Machine-learning estimates, not calculations

According to surrogate hybrid DFT (HSE06), an arsenic–hydrogen defect pair (As_O–H_i) in A-La2O3 has a binding energy of the complex (isolated defects minus complex) for neutral pair from neutral constituents of 3.32 eV. According to estimated hybrid DFT (HSE06), a barium–hydrogen defect pair (Ba_Si–H_i) in zinc-blende SiGe (long-range-ordered alloy) has a binding energy of the complex (isolated defects minus complex) for Ba_Si (q = 0) + H_i (q = +1) → (Ba_Si–H_i) (q = +1) of 0.92 eV. At the ML-estimated hybrid DFT (HSE06) level, a fluorine–nitrogen defect pair (F_i–N_i) in Si shows a binding energy of the complex (isolated defects minus complex) for n-type limit, E_F = E_c of 1.47 eV. According to surrogate hybrid DFT (HSE06), a fluorine–yttrium defect pair (FN–YGa) in GaN has a binding energy of the complex (isolated defects minus complex) for F_N (q = 0) + Y_Ga (q = 0) → (F_N–Y_Ga) (q = 0) of 0.8 eV. According to surrogate hybrid DFT (HSE06), a beryllium–tin defect pair (BeAl–SnAl) in AlN has a binding energy of the complex (isolated defects minus complex) for neutral pair from neutral constituents of 4.39 eV. According to estimated hybrid DFT (HSE06), a beryllium–chlorine defect pair (Be_Si–Cl_i) in 4H-SiC has a binding energy of the complex (isolated defects minus complex) for Be_Si (q = -2) + Cl_i (q = +1) → (Be_Si–Cl_i) (q = -1) of 2.57 eV. According to surrogate hybrid DFT (HSE06), Fe on Ti's site next to Sr on Ti's site in rutile TiO2 (space group P42/mnm) has a binding energy of the complex (isolated defects minus complex) for Fe_Ti (q = 0) + Sr_Ti (q = 0) → (Fe_Ti–Sr_Ti) (q = 0) of 0.52 eV. According to estimated hybrid DFT (HSE06), a germanium–lanthanum defect pair (GeZr–LaHf) in ZrHfO4 (space group No. 7) (long-range-ordered alloy) has a binding energy of the complex (isolated defects minus complex) for neutral pair from neutral constituents of 0.67 eV. At the ML-predicted hybrid DFT (HSE06) level, a gallium–tin defect pair (GaMg–SnMg) in MgO shows a binding energy of the complex (isolated defects minus complex) for neutral pair from neutral constituents of 0.41 eV. According to ML-estimated hybrid DFT (HSE06), Sr on Zr's site next to interstitial Ni in monoclinic ZrO2 (space group P21/c) has a binding energy of the complex (isolated defects minus complex) for neutral pair from neutral constituents of 4.1 eV. At the estimated hybrid DFT (HSE06) level, cobalt in an interstitial position next to vanadium in an interstitial position in ferroelectric orthorhombic HfO2 shows a binding energy of the complex (isolated defects minus complex) for Co_i (q = 0) + vanadium_i (q = 0) → (Co_i–vanadium_i) (q = 0) of 0.58 eV. According to estimated hybrid DFT (HSE06), Re on Mo's site next to interstitial K in 2H-MoS2 (space group P63/mmc) has a binding energy of the complex (isolated defects minus complex) for Re_Mo (q = 0) + K_i (q = +1) + e⁻ → (Re_Mo–K_i) (q = 0) of -0.04 eV. At the ML-estimated hybrid DFT (HSE06) level, an yttrium–nickel defect pair (Y_B–Ni_i) in h-BN shows a binding energy of the complex (isolated defects minus complex) for Y_B (q = 0) + Ni_i (q = -1) → (Y_B–Ni_i) (q = -1) of 1.5 eV. At the estimated hybrid DFT (HSE06) level, a magnesium–magnesium defect pair (MgSn–MgSn) in rutile SnO2 (space group No. 136) shows a binding energy of the complex (isolated defects minus complex) for p-type limit, E_F = E_v of 1.01 eV. At the ML-predicted hybrid DFT (HSE06) level, a copper–zinc defect pair (CuAl–ZnAl) in theta-Al2O3 shows a binding energy of the complex (isolated defects minus complex) for Cu_Al (q = -2) + Zn_Al (q = -1) → (Cu_Al–Zn_Al) (q = -3) of -0.91 eV. At the surrogate hybrid DFT (HSE06) level, a carbon–magnesium defect pair (CN–MgSi) in beta-Si3N4 shows a binding energy of the complex (isolated defects minus complex) for C_N (q = -1) + Mg_Si (q = -2) → (C_N–Mg_Si) (q = -3) of -2.08 eV. At the surrogate hybrid DFT (HSE06) level, a chlorine–selenium defect pair (ClO–SeO) in monoclinic Ga2O3 shows a binding energy of the complex (isolated defects minus complex) for Cl_O (q = +1) + Se_O (q = +4) → (Cl_O–Se_O) (q = +5) of -0.84 eV. At the ML-predicted hybrid DFT (HSE06) level, a boron–manganese defect pair (B_C–Mn_i) in diamond (C) shows a binding energy of the complex (isolated defects minus complex) for B_C (q = -1) + Mn_i (q = +2) → (B_C–Mn_i) (q = +1) of 2.88 eV. At the estimated hybrid DFT (HSE06) level, As on In's site next to Cd on In's site in zinc-blende InP (space group F-43m) shows a binding energy of the complex (isolated defects minus complex) for neutral pair from neutral constituents of 1.28 eV. According to ML-hybrid DFT (HSE06), a beryllium–oxygen defect pair (Be_i–O_i) in bixbyite In2O3 (space group No. 206) has a binding energy of the complex (isolated defects minus complex) for n-type limit, E_F = E_c of 2.45 eV. According to estimated hybrid DFT (HSE06), a phosphorus–hydrogen defect pair (P_O–H_i) in ZnGaInO4 (space group No. 10) (long-range-ordered alloy) has a binding energy of the complex (isolated defects minus complex) for P_O (q = +3) + H_i (q = +1) → (P_O–H_i) (q = +4) of -0.72 eV. According to ML-estimated hybrid DFT (HSE06), an aluminum–carbon defect pair (Al_Ge–C_i) in quartz-type GeO2 has a binding energy of the complex (isolated defects minus complex) for Al_Ge (q = -1) + C_i (q = 0) → (Al_Ge–C_i) (q = -1) of 0.61 eV. According to ML-predicted hybrid DFT (HSE06), a selenium–fluorine defect pair (Se_O–F_i) in alpha-quartz SiO2 has a binding energy of the complex (isolated defects minus complex) for n-type limit, E_F = E_c of 0.51 eV. According to estimated hybrid DFT (HSE06), a titanium–vacancy defect pair (TiGa–VSb) in GaSb has a binding energy of the complex (isolated defects minus complex) for n-type limit, E_F = E_c of 0.88 eV.